Surrogate-model predictions

| crystal | space group | system | theory | binding energy (positive if they attract) (Al_Ga(0) + B_Ga(0) → Al_Ga–B_Ga(0)) [eV] |
|---|---|---|---|---|
| zinc-blende GaAs | F-43m | Al on Ga's site next to B on Ga's site | ML-predicted HSE06 | -0.02 |